BaGe(BO3)2 (R-3) was studied in ML-r2SCAN+U and HSE06, where its total infrared intensity equals 8948 km/mol. Ta4W3Al (C2/m) was studied in ML-DFT (r2SCAN), where its ρ equals 16 g/cm³. Within ML-DFT (r2SCAN), Hf3Mo4Pd6W2 (R-3m) is found to have an average interband contribution to Im(ε) in the 800–2500 nm range of 51. Within ML-DFT (r2SCAN), TlPF6 (P63/mmc) is found to have an index of refraction of 1.50. BaCaMgAsP (Cmc21) was studied in ML-r2SCAN and r2SCAN+rVV10, where its index of refraction equals 2.8. Within ML-DFT (r2SCAN), Y4NiPt2 (R-3m) is found to have an imaginary dielectric function ε2 (interband only) at 1.5 eV of 16. La2OTeF2 (R-3m) was studied in ML-GW (G0W0 from r2SCAN), where its estimated band-gap energy (incl. SOC) equals 3.0 eV. Within ML-DFT (r2SCAN), Ag2CoIn2S5 (Cm) (T = 300 K) is found to have a percentage contribution of tunneling to thermal conductivity of 10. Ba2IrPd3As4 (P-4m2) was studied in ML-DFT (r2SCAN), where its imaginary dielectric function ε2 (interband only) at 5 eV equals 7.5. Fe4Ir3Pt (Pmma) was studied in ML-DFT (r2SCAN), where its spin polarization P of the electric current equals 29 %. Within ML-DFT (r2SCAN), V4InAgIr3Rh3 (P2/m) (remark: probably metallic, and in good metals electrons carry most of the heat) is found to have a κ_min of 1.0 W/(m·K). aluminum nitride (000-1) contacted by vanadium disilicide was studied in ML-r2SCAN with HSE06 band edges (remark: this method failed a lab check), where its p-SBH equals 3.7 eV. Within ML-DFT (r2SCAN), MgPdGa2 (Fm-3m) is found to have an average interband contribution to Im(ε) in the 800–2500 nm range of 31. Within ML-DD-r2SCANH with spin-orbit coupling, Ra3Te2S (P3m1) is found to have an excess of the smallest direct bandgap over the fundamental bandgap at the DD-r2SCANH level of 0.16 eV. Ag2Ni3BiO8 (R-3m) was studied in ML-DFT (r2SCAN), where its energy advantage of parallel spin alignment over the best alternative arrangement equals 7 meV per magnetic atom. Within ML-r2SCAN+U, BiCo2BP2O10 (P21/m) is found to have a bandgap pressure coefficient αP of 2 meV/GPa. Sr6Ir(CN2)2N3 (P21212) was studied in ML-DFT (r2SCAN), where its largest sphere-integrated spin magnetic moment equals 0.6 μ_B. Within ML-r2SCAN+rVV10, KSI (P21/c) is found to have a ΔE to next CB of 0.0 eV. Within ML-r2SCAN + spin-orbit coupling, Cs3PF6 (C2/m) is found to have a conduction-band spin-splitting constant α of 0.000 eV Å. Within ML-r2SCAN+rVV10 shifted to the HSE06 gap, LaDy2YBr8F4 (P-1) is found to have a theoretical maximum power conversion efficiency of a 0.5 μm thick solar cell from direct absorption of 0 %. Ti3NbN2 (R-3m) was studied in ML-DFT (r2SCAN), where its dielectric loss factor ε″ at 633 nm wavelength equals 23. Within ML-DFT (r2SCAN), CaCu6Al6 (Immm) is found to have an imaginary dielectric function ε2 (interband only) at 0.75 eV of 56. CoPt2Ge4 (C2/m) was studied in ML-DFT (r2SCAN), where its hyperbolic spectral bandwidth Δ(ħω) equals 0.00 eV. Mg2CdZnTe4 (P1) (T = 300 K) was studied in ML-r2SCAN+rVV10, where its percentage contribution of four-phonon processes to the scattering of heat-carrying phonons equals 18.